{"formula": "Fm-3m K2SnCl6(110) on Pnma SrGd2O4(100), fit 3", "xc": "ML-r²SCAN+rVV10 with HSE06 band edges", "remark": "4f levels left out", "band offset VBM(K2SnCl6) − VBM(SrGd2O4) [eV]": -2.52}
{"formula": "lithium chloride (100) [Fm-3m]/barium ruthenate (100) [P4mm] junction", "xc": "ML-r²SCAN+rVV10 with HSE06 band edges", "band offset VBM(LiCl) − VBM(BaRuO3) [eV]": -1.33}
{"formula": "C2/m BiSe2(100) on I-42d CuGaSe2(110), fit 2", "xc": "ML-r²SCAN+rVV10 with HSE06 band edges", "band offset VBM(BiSe2) − VBM(CuGaSe2) [eV]": -0.24}
{"formula": "scandium oxysulfide (0001) [P63/mmc]/tin selenide (100) [Pnma] junction", "xc": "ML-r²SCAN+rVV10 with HSE06 band edges", "band offset VBM(Sc2O2S) − VBM(SnSe) [eV]": -1.36}